Calculated results with some random noise added

* beta-Ga2O3 in C2/m, Al occupying one Ga site next to the S_O substitutional defect: approximate HSE06 binding energy for all-neutral constituents -0.12 eV
* bulk 2H-WSe2, Ta-on-W substitution directly beside one P atom in place of a host Se atom: approximate HSE06 -1/-2 charge-state transition energy above the VBM 0.17 eV
* α-Al2O3, H at an interstitial site paired with the Al monovacancy at nearest-neighbour distance: approximate HSE06 0/-1 thermodynamic level below the CBM 6.56 eV
* cubic Y2O3 in Ia-3, 1NN complex of Ge at a site normally held by Y with Ca on the Y sublattice: approximate HSE06 (remark: the host may rearrange around Ca_Y(+1)) association energy for Ca_Y(+1) + Ge_Y(+1) → Ca_Y–Ge_Y(+2) 0.89 eV
* wurtzite BeO, nearest-neighbour configuration of a vacant O site and the O vacancy: approximate HSE06 (remark: v_O–v_O(+4) may not be converged) complex binding energy, v_O(+2) + v_O(+2) → v_O–v_O(+4) -2.22 eV
* diamond, single Sn atom replacing C in the first coordination shell of one C atom in an interstitial position: approximate HSE06 (remark: Sn_C–C_i(-2) may not be converged) binding energy (positive if they attract) (Fermi level at the conduction band's bottom) 3.59 eV
* molybdenite (MoS2) in P63/mmc, complex of N in place of one S atom and a Ta_Mo substitution: approximate HSE06 location of ε(-1/-2) above the valence band edge 0.64 eV
* rock-salt MgO, diffusing As interstitials in the -1 charge state: approximate HSE06 kinetic barrier to long-range diffusion (in all three dimensions) 1.05 eV
* monoclinic HfO2, Lu substituting for Hf next to Y substituting for Hf: approximate HSE06 transition level above valence band (0/-2) 0.93 eV
* β-Si3N4, O at a site normally held by N adjacent to a single P atom replacing Si: approximate HSE06 (remark: the host may rearrange around O_N(-1)) binding energy of the complex formed via O_N(-1) + P_Si(+1) → O_N–P_Si(0) 3.1 eV
* wurtzite GaN, complex of Li on the Ga site and Mg substituting for Ga: approximate HSE06 binding energy (positive if they attract) (Li_Ga(-2) + Mg_Ga(-1) → Li_Ga–Mg_Ga(-3)) -0.81 eV
* ZnTe, interstitial O with charge 0, zinc-blende: approximate r2SCAN migration enthalpy (in all three dimensions) 0.81 eV
* HfZrO4 in Pc, C on O's site next to Sr on Hf's site, an ordered alloy: approximate HSE06 defect-pair binding energy for C_O(-2) + Sr_Hf(-2) → C_O–Sr_Hf(-4) -1.14 eV
* 2H-WS2, Re_W substitution beside Cl at a S site: approximate HSE06 (remark: the donor level of Re_W is probably too deep) binding energy, neutral complex from neutral partners 1.02 eV
* α-quartz SiO2, As_Si-Sn_Si complex: approximate HSE06 (remark: the host may rearrange around As_Si–Sn_Si(-1)) +1/-1 thermodynamic level (from VBM) 3.76 eV
* 4H-SiC in P63mc, nearest-neighbor pair of silicon on the carbon site and substitutional gallium on the silicon sublattice: approximate HSE06 (remark: Ga_Si–Si_C(+5) can rearrange into a lower defect; Ga_Si–Si_C(+5) may not be converged; Ga_Si–Si_C(+1) can rearrange into a lower defect; Ga_Si–Si_C can rearrange into a lower defect) +5/+1 level, VBM-referenced -0.11 eV
* CaF2 in Fm-3m, S interstitial, q = -2, fluorite-type: approximate r2SCAN (remark: r2SCAN's barrier changed by -0.87 eV from the smaller supercell to the larger, so it may not be converged in the cell's size; In r2SCAN a form with the displaced host atom further from the guest, or the host further rearranged, lies up to 0.8 eV below the lowest compact form; The lowest form's or the saddle's largest moves, in the smaller cell and then in HSE06, add up to over 0.8 Å, so HSE06's value is less sure) kinetic barrier to long-range diffusion (within the (1 1 1) plane) 0 eV
* Si2N2O in Cmc21, C_N substitutional defect as a nearest neighbour of a vacancy on the N sublattice: approximate HSE06 (remark: C_N–v_N(+1) can rearrange into a lower defect; C_N–v_N(0) can rearrange into a lower defect; C_N–v_N can rearrange into a lower defect) ε(+1/0) above the valence band maximum 1.03 eV
* Si, In substituting Si and migrating via a Si vacancy, q = -1, diamond-cubic: approximate r2SCAN (remark: In r2SCAN, at the lowest form, the triplet lies only +0.02 eV from the closed shell before it relaxes, and it has a path only in the smaller cell) long-range migration barrier (in all three dimensions) 2.38 eV
* zinc-blende GaAs, Be_Ga substitution paired with an O atom occupying an As site: approximate HSE06 binding energy for all-neutral constituents 1.34 eV
* monoclinic ZrO2, complex of Ca at a site normally held by Zr and Ca at a site normally held by Zr at nearest-neighbour separation: approximate HSE06 (remark: the host may rearrange around Ca_Zr–Ca_Zr(+1); a lower state of Ca_Zr–Ca_Zr(+1) may be missing; the host may rearrange around Ca_Zr(0)) complex binding energy, Ca_Zr(0) + Ca_Zr(0) + h⁺ → Ca_Zr–Ca_Zr(+1) 0.59 eV
* zinc-blende GaSb, Mg on the Ga site paired with a Ga vacancy, q = -4: approximate r2SCAN (remark: The guest and the vacancy have formal charges of one sign, so they may repel, and be kept together only by the definition; In r2SCAN a form with the empty site further from the guest, or the host further rearranged, lies up to 0.1 eV below the lowest compact form; The r2SCAN search in 128 sites also met a path whose top is at only about 1.6 eV) migration barrier (in all three dimensions) 1.89 eV
* La2O3 in P-3m1, mobile interstitial K [+1], hexagonal: approximate r2SCAN long-range migration barrier (within the (0 0 1) plane) 1.56 eV
* tetragonal SrTiO3, F_O-Nb_Ti complex: approximate HSE06 (remark: sensitive to the host's soft mode; the perfect host can distort, which the reference lacks) binding energy (positive if they attract) (F_O(+1) + Nb_Ti(+1) → F_O–Nb_Ti(+2)) -0.47 eV
* wurtzite AlN in P63mc, Y occupying one Al site in the first coordination shell of Y at a site normally held by Al: approximate HSE06 binding energy (positive if they attract) (Y_Al(0) + Y_Al(+1) → Y_Al–Y_Al(+1)) -0.28 eV
* Au in Fm-3m, Ru migration by the vacancy mechanism, fcc, on Au's site, paired with a vacancy of Au: approximate r2SCAN migration barrier (in all three dimensions) 1.32 eV
* zinc-blende CdTe in F-43m, In at a site normally held by Cd directly beside a single Cl atom replacing Te: approximate HSE06 transition level above valence band (+2/0) 1.42 eV
* cubic BN, S on N's site next to a vacancy of N: approximate HSE06 (remark: S_N–v_N can rearrange into a lower defect) transition level above valence band (+2/+1) 3.44 eV
* Ir in Fm-3m, helium migration by the interstitial mechanism, fcc: approximate r2SCAN diffusion barrier (in all three dimensions) 0 eV
* zinc-blende BAs, C interstitial, q = 0, unpaired electrons: 2: approximate r2SCAN (remark: If the spin changes on the way, to 0 unpaired electrons, the barrier in r2SCAN could be as low as 0.84 eV; If the spin changes on the way, to 0 unpaired electrons, the barrier in HSE06 could be as low as 0.78 eV) diffusion barrier (in all three dimensions) 1.01 eV
* bcc Nb, substitutional Zn on the Nb sublattice diffusing with a Nb vacancy: approximate r2SCAN long-range migration barrier (in all three dimensions) 0.46 eV
* HfSiO4 in I41/amd, Si_Hf substitutional defect and substitutional Ti on the Hf site on neighbouring sites: approximate HSE06 (remark: the host may rearrange around Si_Hf–Ti_Hf(+2)) ε(+2/+1) − E_V 0.27 eV